Machine-learning estimates, not calculations

BaF<sub>2</sub>(110) with a RuTe<sub>2</sub>(110) overlayer by ML-estimated r2SCAN+rVV10 → work of separation 0.45 J/m²
I4/mmm In(101) on Cm ScAl3N4(010) [wurtzite (11-20)] by ML-estimated r2SCAN+rVV10 (remark: this method failed a lab check: work of separation) → work of separation 0.94 J/m²
SrSn(010) with a CoSn<sub>2</sub>(100) overlayer by ML-estimated r2SCAN+rVV10 → work of separation 1.07 J/m²
Zr(10-10) with a Nb<sub>3</sub>B<sub>2</sub>(100) overlayer by ML-estimated r2SCAN+rVV10 → work of separation 4.56 J/m²
Ir(100) with a PrCd(111) overlayer by ML-estimated r2SCAN+rVV10 → work of separation 4.16 J/m²
P63/mmc Ti2GaN(0001) on P63/mmc Mg(0001) by ML-estimated r2SCAN+rVV10 → work of separation 2.74 J/m²
Ti<sub>2</sub>Se(010) with a Ru<sub>5</sub>Si<sub>3</sub>(010) overlayer by ML-estimated r2SCAN+rVV10 → work of separation 4.13 J/m²
Hf<sub>5</sub>Ge<sub>3</sub>(0001) with an AuZn(111) overlayer by ML-estimated r2SCAN+rVV10 → work of separation 3.56 J/m²
Ir(001)/MoB(110) by ML-estimated r2SCAN+rVV10 (remark: this method has passed no lab check, and failed one on pairs that react) → work of separation 5.15 J/m²
YNiSb(110) with a MoP(10-11) overlayer by ML-estimated r2SCAN+rVV10 (remark: this method failed a lab check: work of separation) → work of separation 2.66 J/m²
Fm-3m ErAs(100) on Pa-3 CuS2(100) by ML-estimated r2SCAN+rVV10 → work of separation 1.11 J/m²
P63/mmc V2AlC(0001) on Fm-3m NiSi2(111) by ML-estimated r2SCAN+rVV10 → work of separation 4.09 J/m²